These calculated values have been blurred a little, so none is exact.

In the case of ZrSeS/GeSe bilayer (remark: unreliable, as it has next to no gap; this method failed a lab check: barrier for holes), the band offset VBM(GeSe) − VBM(ZrSeS) from approximate r2SCAN+rVV10 with HSE06 band edges is 1.2 eV.
The approximate r²SCAN result for the metastable (−/0) CTL above the VBM of the (C_{Si}–As_{Si}) defect complex in α-quartz silica (P3_221) (remark: the host may rearrange around As_Si–C_Si(-1)) is about 2.62 eV.
According to approximate HSE, the complex binding energy for neutral defects (isolated defects minus complex) for the (Si_{Al}–Ca_{Al}) defect complex in aluminum nitride equals about 4.8 eV.
For a system consisting of Pd migration by the vacancy mechanism in Ta (Im-3m, bcc, on Ta's site, paired with a vacancy of Ta), the approximate r²SCAN dopant–vacancy binding energy (positive for a bound pair) is 0.3 eV.
We consider the (H_{i}–O_{As}) defect complex in aluminum arsenide, for which the approximate HSE complex binding energy for neutral defects (isolated defects minus complex) is about 2.31 eV.
